Machine-learning estimates, not calculations

| Formula | Symmetry | Case | Theory | Remark | Result |
|---|---|---|---|---|---|
| quartz (SiO2) | P3221 | H(i)–Al(Si) complex | ML-predicted HSE06 | - | binding energy (positive if they attract) (Al_Si(0) + H_i(+1) → Al_Si–H_i(+1)) 0.51 eV |
| diamond cubic Si | Fd-3m | Ag on Si's site next to interstitial Cl | ML-predicted HSE06 | - | binding energy (positive if they attract) (between neutral defects) 1.56 eV |
| beta-Ga2O3 | C2/m | Sb(Ga)–S(O) complex | ML-predicted HSE06 | shallow levels aren't counted | transition level above valence band (+6/+4) 0.67 eV |
| β-Si3N4 | - | P(Si)–Hf(Si) complex | ML-HSE06 | - | binding energy (positive if they attract) (Hf_Si(0) + P_Si(-1) → Hf_Si–P_Si(-1)) 1.05 eV |
| monoclinic HfO2 | - | N(O)–Lu(Hf) complex | estimated HSE06 | - | binding energy (positive if they attract) (between neutral defects) 1.63 eV |
| monoclinic ZrO2 | P21/c | In on Zr's site next to Sn on Zr's site | estimated HSE06 | shallow levels aren't counted | transition level below conduction band (0/-1) 4.56 eV |
| wurtzite GaN | P63mc | Te on N's site next to interstitial Li | ML-estimated HSE06 | - | binding energy (positive if they attract) (Fermi level at the conduction band's bottom) -0.18 eV |
| zinc-blende AlAs | F-43m | N on As's site next to S on As's site | surrogate HSE06 | - | binding energy (positive if they attract) (N_As(0) + S_As(+1) + 2 e⁻ → N_As–S_As(-1)) 0.17 eV |
| hexagonal La2O3 | P-3m1 | Na on La's site next to a vacancy of O | ML-HSE06 | - | binding energy (positive if they attract) (Na_La(-2) + v_O(+2) → Na_La–v_O(0)) 0.92 eV |
| α-SnO | P4/nmm | In on Sn's site next to interstitial Cr | surrogate HSE06 | shallow levels aren't counted | transition level above valence band (+2/+1) 0.42 eV |
| MgO | Fm-3m | Cl migration by the vacancy mechanism, rock-salt, on O's site, paired with a vacancy of O, charge +3 | ML-predicted r²SCAN | - | migration barrier 2.33 eV |
| w-AlN | - | Ti(Al)–Na(Al) complex | ML-predicted HSE06 | - | binding energy (positive if they attract) (Na_Al(0) + Ti_Al(+1) → Na_Al–Ti_Al(+1)) 0.5 eV |